RbV₃F₉ (space group P6/mmm) | ML-hybrid DFT (HSE06) | predicted band gap 0.00 eV